These calculated values have been blurred a little, so none is exact

Formula	Symmetry	Case	Theory	Remark	Result
monoclinic HfO2	P21/c	La_{Hf}-Va_{O}	approximate HSE	-	(+1/0) charge transition level above the VBM 4.72 eV
argutite (GeO2)	-	point defect N_{O}	approximate HSE	N_O(+5) can rearrange into a lower defect; N_O(+5) may not be converged; the host may rearrange around N_O(+4); the host may rearrange around N_O(+5)	(+5/+4) charge transition level above the VBM 0.39 eV
monoclinic Ga2O3	-	Al_{Ga}-N_{O}	approximate HSE	Al_Ga–N_O(+4) has rearranged away from the named sites; Al_Ga–N_O(+3) has rearranged away from the named sites; the host may rearrange around Al_Ga–N_O(+4)	(+4/+3) charge transition level above the VBM 1.2 eV
alpha-quartz SiO2	P3221	P on Si's site next to interstitial F	approximate HSE	P_Si–F_i(0) is lower with its parts further apart; the host may rearrange around P_Si–F_i(-2)	(0/−2) charge transition level above the VBM 6.94 eV
monoclinic HfZrO4	Pc	point defect Al_{Hf}, ordered alloy	approximate HSE	the host may rearrange around Al_Hf(+1)	(+1/0) charge transition level above the VBM 0.59 eV
4H-SiC	-	Ge_{Si}-Ti_{Si}	approximate HSE	-	(0/−1) charge transition level above the VBM 3.06 eV
HfSiO4	I41/amd	Si on Hf's site	approximate HSE	-	(0/−1) charge transition level above the VBM 5.01 eV
θ-Al2O3	C2/m	Si on Al's site next to a vacancy of Al	approximate HSE	the host may rearrange around Si_Al–v_Al(0); the host may rearrange around Si_Al–v_Al(-1)	(0/−1) charge transition level above the VBM 1.32 eV
rutile SnO2	-	Ga_{Sn}-Ga_{Sn}	approximate HSE	-	(0/−1) charge transition level above the VBM -0.01 eV
wurtzite GaN	P63mc	Li on Ga's site next to interstitial Li	approximate HSE	-	(0/−1) charge transition level above the VBM 0.4 eV
m-ZrO2	-	C_{O}-F_{i}	approximate HSE	C_O–F_i(+4) can rearrange into a lower defect; C_O–F_i(+3) can rearrange into a lower defect; C_O–F_i can rearrange into a lower defect	(+4/+3) charge transition level above the VBM 2.04 eV
monoclinic InGaZnO4	P2/m	Mg_{Zn}-W_{In}, ordered alloy	approximate HSE	Mg_Zn–W_In(+3) may not be converged	(+3/+2) charge transition level above the VBM 1.89 eV